Q: What does ML-DFT-r2SCAN give for monoclinic BaPd<sub>2</sub>Se<sub>3</sub> in P2<sub>1</sub>/m?
A: The high-frequency dielectric constant ε<sub>∞</sub> (r2SCAN) is 11.

Q: What does ML-DFT-r2SCAN give for Ca2La2Al3Cr2O12 in P-1?
A: The high-frequency dielectric constant is 4.6.

Task: estimate the ML-r²SCAN and r²SCAN+rVV10 result for cubic CdLa<sub>2</sub>Te<sub>4</sub> in I-43m.
Answer: high-frequency dielectric constant 10

Q: What does ML-r²SCAN and r²SCAN+rVV10 give for triclinic Cd(C<sub>2</sub>H<sub>6</sub>OSe)<sub>2</sub>(SeCP)<sub>2</sub> in P-1?
A: The high-frequency dielectric constant is 3.5.

Task: estimate the ML-r²SCAN+U and HSE06 result for triclinic NiO<sub>6</sub>SiW in P-1.
Answer: high-frequency dielectric constant 4.3

Q: What does ML-r²SCAN and HSE06 give for Si36B2C33O in P31m?
A: The high-frequency dielectric constant is 6.5.

Task: estimate the ML-DFT-r2SCAN result for trigonal Al<sub>2</sub>CaFe<sub>2</sub>O<sub>8</sub>Zn in P-3m1.
Answer: high-frequency dielectric constant ε<sub>∞</sub> (r2SCAN) 3.8

Q: What does ML-DFT-r2SCAN give for monoclinic NaO<sub>8</sub>P<sub>2</sub>Sb in C2/m?
A: The high-frequency dielectric constant is 2.7.

Q: What does ML-DFT-HSE06 give for tetragonal F<sub>5</sub>Fr<sub>2</sub>Mo in P4/mmm?
A: The high-frequency dielectric constant is 2.3.

Task: estimate the ML-DFT-HSE06 result for monoclinic Cs<sub>2</sub>F<sub>6</sub>HoK in Cm.
Answer: high-frequency dielectric constant 2.1

Q: What does ML-DFT-r2SCAN give for Ba2MgZnTe4 in P213?
A: The high-frequency dielectric constant ε<sub>∞</sub> (r2SCAN) is 6.3.

Task: estimate the ML-DFT-HSE06 result for orthorhombic F<sub>7</sub>Pb<sub>2</sub>Sb in Cmc2<sub>1</sub>.
Answer: high-frequency dielectric constant 3.0

Q: What does ML-DFT-r2SCAN give for hexagonal CaMo<sub>6</sub>O<sub>21</sub>Sr<sub>2</sub> in P6<sub>3</sub>/mmc?
A: The high-frequency dielectric constant is 3.5.

Q: What does ML-r²SCANh give for orthorhombic CuGePS in Pca2<sub>1</sub>?
A: The high-frequency dielectric constant is 10.

Q: What does ML-r²SCAN and r²SCAN+rVV10 give for Ba2TeBr2 in P-3m1?
A: The high-frequency dielectric constant is 3.9.

Q: What does ML-r²SCAN and r²SCAN+rVV10 give for triclinic Al<sub>2</sub>Cs<sub>4</sub>O<sub>5</sub> in P-1?
A: The high-frequency dielectric constant is 3.0.